Within ML-r2SCAN+rVV10, the Zr(10-10)/monolayer GaTe junction is found to have a work of separation without relaxation of 4.28 J/m². O<sub>3</sub>PaSb (P2<sub>1</sub>/c) was studied in ML-r2SCAN+rVV10, where its elastic shear modulus equals 36.0 GPa. Interstitial H in Li<sub>2</sub>O<sub>2</sub> (P6<sub>3</sub>/mmc) was studied in ML-HSE (remark: further charges may be stable), where its (0/-1) acceptor level above the valence band equals 1.19 eV. Within ML-r²SCAN, a neutral missing Ga atom in Al<sub>3</sub>Ga<sub>2</sub>Pd<sub>3</sub> (Pmmm) (gallium-rich environment) is found to have a formation energy of 0.00 eV. Within ML-r2SCAN+rVV10, 2L-ZrGe (remark: this method failed a lab check) is found to have a work of separation W<sub>sep</sub> of 0.397 J/m². glassy Si<sub>34</sub>La<sub>4.2</sub>O<sub>36.4</sub>N<sub>25.3</sub> was studied in ML-r2SCAN+rVV10 (remark: a learned potential made the glass), where its volumetric mass density equals 3.19 g/cm3. glassy Hf<sub>15.3</sub>Nb<sub>11.1</sub>Al<sub>6.2</sub>O<sub>67.5</sub> was studied in ML-r2SCAN+rVV10 (remark: a learned potential made the glass), where its volumetric mass density equals 6.62 g/cm3. Pb<sub>3</sub>PdS<sub>8</sub> (001) (Immm) was studied in ML-r²SCAN, where its γ<sub>surf</sub> equals 0.19 J/m². Pm-3m ScPt3(110) on F-43m GaSb(110) was studied in ML-r2SCAN+rVV10 with HSE06 band edges (remark: this method failed a lab check), where its n-SBH equals 0.53 eV. Within ML-r²SCAN, Al<sub>4</sub>Co<sub>5</sub>In (P4/mmm) is found to have an E<sub>f</sub> of -0.35 eV per atom. Within ML-r2SCAN+rVV10, glassy Al<sub>16.5</sub>Zr<sub>13.4</sub>Hf<sub>8.4</sub>O<sub>48.1</sub>N<sub>13.6</sub> (remark: a learned potential made the glass) is found to have a formation energy E<sub>f</sub> of -3.02 eV per atom. GaMg<sub>2</sub>NaTe<sub>4</sub> (102) (I-42m) was studied in ML-r2SCAN+rVV10, where its E<sub>vac</sub> − E<sub>VBM</sub> equals 5.50 eV. a film of crystalline TiWN<sub>2</sub> on amorphous HfSiO<sub>4</sub>, interfacial oxygen 7 nm⁻² was studied in ML-r²SCAN (remark: a learned potential made the glass; this method failed a lab check), where its EWF equals 5.81 eV. Within ML-r2SCAN with HSE06 band edges, interstitial Ge in NaGeB3O7 (Pna21) (in the growth that favours it most) (remark: further charges may be stable) is found to have a defect formation energy at mid-gap of 3.18 eV. C<sub>7</sub>H<sub>7</sub>Cl<sub>2</sub>NO<sub>2</sub>S (001) (P-1) was studied in ML-r²SCAN, where its E<sub>vac</sub> − E<sub>VBM</sub> equals 5.98 eV. O vacancy migration in CdO (F-43m) (path: the easiest) was studied in ML-r2SCAN+rVV10 on a learned potential's paths, where its migration barrier equals 1.19 eV. Within ML-r²SCAN, KCu2Te2 (I4/mmm) is found to have an E<sub>f</sub> of -0.48 eV per atom. BiO<sub>4</sub>P (010) (Cmcm) was studied in ML-r2SCAN+rVV10, where its E<sub>vac</sub> − E<sub>VBM</sub> equals 7.67 eV. cubic SrZrO<sub>3</sub>(110) grown on orthorhombic SrBi<sub>2</sub>Ta<sub>2</sub>O<sub>9</sub>(100) was studied in ML-r2SCAN+rVV10 with HSE06 band edges, where its E<sub>v</sub>(SrZrO<sub>3</sub>) - E<sub>v</sub>(SrBi<sub>2</sub>Ta<sub>2</sub>O<sub>9</sub>) equals 0.02 eV. CrEr<sub>2</sub>O<sub>15</sub>V<sub>5</sub> (Fd-3m) was studied in ML-PBEsol+U, where its electronic contribution to the dielectric constant equals 7.75. amorphous Sr47Si46Zr7 oxide was studied in ML-r2SCAN+rVV10 (remark: a learned potential made the glass), where its volumetric mass density equals 3.73 g/cm3. Interstitial O in FeV3O9 (C2/c) (in the growth that favours it most) was studied in ML-r2SCAN with HSE06 band edges (remark: further charges may be stable), where its defect formation energy at mid-gap equals 2.09 eV. The (011) surface of Ba(N3)2 (Fddd) (from the bulk band edges) was studied in ML-HSE, where its E<sub>vac</sub> − E<sub>VBM</sub> equals 7.07 eV. the amorphous Ge<sub>0.6</sub>Hf<sub>0.4</sub>O<sub>2</sub>/Ga<sub>2</sub>AsSb interface was studied in ML-r2SCAN with hybrid band edges (remark: a learned potential made the glass; this method failed a lab check), where its conduction band offset (CBO, Ge<sub>0.6</sub>Hf<sub>0.4</sub>O<sub>2</sub> relative to Ga<sub>2</sub>AsSb) equals 1.78 eV. Within ML-r²SCAN, La3Al on amorphous Al2O3 with 4.5 O/nm² between them (remark: a learned potential made the glass) is found to have an ideal work of separation with unrelaxed surfaces of 2.96 J/m². BrF<sub>2</sub>Sb (P2<sub>1</sub>) was studied in ML-r²SCAN, where its κ<sub>L</sub> (avg., isotopically pure, 300 K, r2SCAN-BTE) equals 0.55 W m-1 K-1. Fm-3m Al(110) on C2/m ZnV2O6(001) was studied in ML-r2SCAN+rVV10 with HSE06 band edges (remark: this method failed a lab check), where its n-SBH equals 0.50 eV. As<sub>2</sub>CoGaO<sub>8</sub> (C2/m) was studied in ML-HSE, where its predicted band-gap energy equals 2.85 eV. HfO<sub>6</sub>ScTa (P4<sub>2</sub>nm) was studied in ML-r²SCAN, where its total (electronic + ionic) dielectric constant equals 29.6. The (102) surface of Pt6GaAs (P4/mmm) was studied in ML-r²SCAN, where its WF equals 5.11 eV. the amorphous Tb<sub>2</sub>Hf<sub>2</sub>O<sub>7</sub>/3C-SiC interface was studied in ML-r2SCAN with hybrid band edges (remark: a learned potential made the glass; this method failed a lab check; 4f levels left out), where its conduction band offset (CBO, Tb<sub>2</sub>Hf<sub>2</sub>O<sub>7</sub> relative to 3C-SiC) equals 2.77 eV. Within ML-r²SCAN, S<sub>3</sub>U<sub>2</sub>Zr (P-3m1) is found to have an elastic shear modulus of 52 GPa.